In place of calculations or measurements, all entries below give a machine-learned model's estimate of what the named method would yield. Some random noise has been added.

Our ML-predicted HSE06 estimate of the neutral binding energy (referenced to the two isolated neutral defects, positive if pairing is favoured) for a defect pair in germanium with Al at a site normally held by Ge next to Pd substituting for Ge is 0.4 eV.
Entry for rutile SnO2 containing Ru on the Sn sublattice and Sb on the O sublattice as nearest neighbours (remark: all defects neutral): ML-predicted HSE06 binding energy = about 1.2 eV.
For Bi substituting for Ga immediately neighbouring As at a site normally held by O in β-Ga2O3, the binding energy (separated minus paired, all defects neutral) expected from ML-predicted HSE06 is 2.58 eV.
Here the neutral binding energy (referenced to the two isolated neutral defects, positive if pairing is favoured) for substitutional Br on the O site in the first coordination shell of Ni at an interstitial site in Cu2O (Pn-3m) is given by ML-predicted HSE06 as 0.88 eV.
This section concerns a single Sn atom replacing Si in the first coordination shell of an interstitial Nb atom in Si, whose pairing energy (isolated neutral defects minus neutral pair, positive if bound) in ML-predicted HSE06 is 0.2 eV.
For the nearest-neighbour pair of the Al_Ti substitutional defect and the O interstitial in anatase TiO2, the neutral-state binding energy at the ML-predicted HSE06 level of theory is about 0.3 eV.
The entry for the Ta(110)/MgO(001) (rock salt structure) interface after the addition of 0.56 ML of C (remark: this method failed a lab check: a work of adhesion's change between two substrates) records the ML-predicted r2SCAN+rVV10 interfacial work of separation as 1.12 J/m².
ML-predicted HSE06 | rhombohedral LaAlO3 containing vanadium on the La sublattice and a single vanadium interstitial as nearest neighbours | binding energy (cost of moving the two defects far apart, all species neutral) | 5.2 eV
The short answer is that the ML-predicted r2SCAN+rVV10 relaxed work of separation (cost per unit area of detaching the film, with the impurity on the more favourable face) for the Zn(0001)/Ti-ended Ti2AlC(0001) (211 MAX structure) junction incorporating 3/4 ML of Cl (remark: this method has passed no lab check, and failed one on pairs that react) is 0.6 J/m2.
For one Br atom in place of a host Si atom and substitutional C on the Ge site on neighbouring sites in SiGe (remark: all defects neutral), the defect-defect binding energy at the ML-predicted HSE06 level of theory is about 1.44 eV.
The interfacial segregation energy for an extra Li atom between lattice sites placed at the Nb3Rh-on-Si(001) interface (remark: an idealized interface), according to ML-predicted r2SCAN, is -0.6 eV.
For substitutional Bi on the Si site at the junction of amorphous Zr0.9Y0.1O1.95 and Si(001) (remark: an idealized interface; a learned potential made the glass), ML-predicted r2SCAN gives the interface segregation energy (lowest-energy interface site minus semiconductor bulk site) as about -0.7 eV.
Turning to the 1NN complex of substitutional Au on the Si site with the F interstitial in Si (Fd-3m), the ML-predicted HSE06 binding energy (drop in energy from two distant neutral defects to one neutral pair) amounts to 1.2 eV.
Q: What is the ML-predicted r2SCAN relaxed interfacial work of separation for the Cu(001)/TaN(001) (rock salt structure) interface after the addition of 0.38 ML of S (remark: not checked against measurements)? A: 1.0 J/m2.
